Estimates, from a fitted model

compound | ML-estimated formation enthalpy [eV/atom]
Te5Ni3 = -0.24
Pr0.06Bi0.94O2 (C2/c) = -1.20
Sr$_{2}$Re$_{6}$S$_{11}$ = -0.91
Mo$_{3}$Au (Pm$\bar{3}$m, No. 221) = 0.10
LiH2O2Br = -1.09
LiIO$_{2}$F$_{2}$ = -1.52
VGaIr$_{2}$ (Fm$\bar{3}$m, No. 225) = -0.45
InSb$_{0.96}$O$_{0.04}$ = -0.15
K3Bi2SeBr3O11 = -1.00
GdZn$_{3}$ = -0.37
NaIn$_{5}$Ag$_{2}$O$_{9}$ = -1.56
TcO$_{3}$H = -1.39
TbH$_{3}$ (terbium(III) hydride) = -0.63
MoN$_{3}$Na$_{3}$ (Cc, No. 9) = -0.47
LiTl$_{2}$Se$_{2}$ = -0.60
Rb$_{2}$NaGdF$_{6}$ = -3.58